Estimated by a model fitted to DFT

| Formula | Functional | Remark | Result |
|---|---|---|---|
| P63/mcm Zr5Al3C(0001) on R-3m PdCoO2(0001) | surrogate r²SCAN+rVV10 | - | work of separation per unit area 5.4 J/m^2 |
| hexagonal titanium(10-10)/cubic LaCd(100) | surrogate r²SCAN+rVV10 | - | work of separation per unit area 2.58 J/m^2 |
| orthorhombic cobalt monoboride (110)/rhombohedral sodium yttrium sulfide (10-14) | surrogate r²SCAN+rVV10 | this method failed a lab check: work of separation | work of separation per unit area 1.4 J/m^2 |
| trigonal silicon ditelluride (01-11)/cubic LaPt2(100) | surrogate r²SCAN+rVV10 | - | work of separation per unit area 2.35 J/m^2 |
| cubic lithium sulfide (111)/tetragonal silver aluminum selenide (110) | surrogate r²SCAN+rVV10 | - | work of separation per unit area 0.32 J/m^2 |
| cubic strontium zirconate (110)/tetragonal cadmium tin arsenide (100) | surrogate r²SCAN+rVV10 | - | work of separation per unit area 0.63 J/m^2 |
| monoclinic Nb6C5(021)/tetragonal bismuth oxychloride (001) | surrogate r²SCAN+rVV10 | this method failed a lab check: work of separation | work of separation per unit area 0.91 J/m^2 |
| triclinic magnesium pyrovanadate (001)/cubic yttrium nitride (100) | surrogate r²SCAN+rVV10 | - | work of separation per unit area 1.49 J/m^2 |
| orthorhombic Ir2Si(010)/cubic lithium(100) | surrogate r²SCAN+rVV10 | - | work of separation per unit area 2.96 J/m^2 |
| Pnnm RuP2(010) on P42/mbc SeO2(100) | surrogate r²SCAN+rVV10 | - | work of separation per unit area 0.63 J/m^2 |
| cubic ScPd3(100)/hexagonal Hf5Ge3(10-10) | surrogate r²SCAN+rVV10 | - | work of separation per unit area 4.15 J/m^2 |
| cubic PrMg2(111)/cubic titanium carbide (100) | surrogate r²SCAN+rVV10 | - | work of separation per unit area 2.12 J/m^2 |
| platinum(001) on aluminum fluoride (11−20) | surrogate r²SCAN+rVV10 | this method failed a lab check: a work of adhesion's change between two substrates | interface separation energy 0.28 J/m^2 |
| hexagonal KSnAs(10-10)/cubic aluminum arsenide (100) | surrogate r²SCAN+rVV10 | - | work of separation per unit area 0.83 J/m^2 |
| P4/mbm Ta3B2(110) on P63mc CdS(10-10) | surrogate r²SCAN+rVV10 | this method failed a lab check: work of separation | work of separation per unit area 2.25 J/m^2 |
| I-42m Cu2ZnGeSe4(101) on Pm-3m KTaO3(110) | surrogate r²SCAN+rVV10 | - | work of separation per unit area 0.76 J/m^2 |
| P63/mmc Co(10-10) on Pm-3m ZrIr3(100) | surrogate r²SCAN+rVV10 | - | work of separation per unit area 4.61 J/m^2 |
| indium monoselenide (0001) (P63/mmc)/trigonal magnesium bromide (0001) | surrogate r²SCAN+rVV10 | - | work of separation per unit area 0.17 J/m^2 |
| Cmcm LaRh(001) on Pnma Ni2Si(001) | surrogate r²SCAN+rVV10 | - | work of separation per unit area 3.27 J/m^2 |
| monoclinic Co2Al9(001)/tetragonal CoPt(001) | surrogate r²SCAN+rVV10 | - | work of separation per unit area 5.77 J/m^2 |
| lithium(110) on Ta-terminated tungsten carbide-structured tantalum nitride (10−11) | surrogate r²SCAN+rVV10 | this method has passed no lab check, and failed one on pairs that react | interface separation energy 2.13 J/m^2 |
| orthorhombic yttrium monosilicide (010)/cubic praseodymium dihydride (110) | surrogate r²SCAN+rVV10 | - | work of separation per unit area 1.42 J/m^2 |
| Pnma Sr3SiO(100) on P42/mnm MgTa2O6(101) | surrogate r²SCAN+rVV10 | - | work of separation per unit area 0.95 J/m^2 |
| tetragonal TiAlN2(001) [rock salt (100)]/cubic PrCd(100) | surrogate r²SCAN+rVV10 | - | work of separation per unit area 1.66 J/m^2 |